Estimates, from a fitted model

It is known that ZnRbPO4 has an ML-estimated E_g of 6.42 eV.
LaBaC2O6F has an ML-estimated band gap of approximately 6.63 electron-volts.